compound; symmetry; theory; formation energy from the elements [eV per atom]
Zr7Ta8ZnC16; P-1; ML-r²SCAN; -0.8